Estimates, from a fitted model

# ML-estimated band-gap energy [eV]; ML-estimated rigidity modulus [GPa]
cobalt nickel titanium oxide (Co$_{0.88}$Ni$_{0.12}$TiO$_{3}$) is 2.24 75
chromium indium telluride (Cr$_{1.5}$In$_{1.5}$Te$_{4}$) is 0.23 17
lutetium praseodymium vanadium oxide (Lu$_{0.7}$Pr$_{0.3}$VO$_{4}$) is 3.49 49
calcium beryllium indium nitride (CaBe$_{2}$InN$_{3}$) is 2.37 90
Sr3Bi1.007Mn0.053N0.97O0.05 is 0.83 36
Na4Hf3S14 is 2.45 18
NiRh2O4 is 1.78 48
O$_{16}$P$_{4}$Sc$_{2}$Sr$_{3}$ is 5.87 45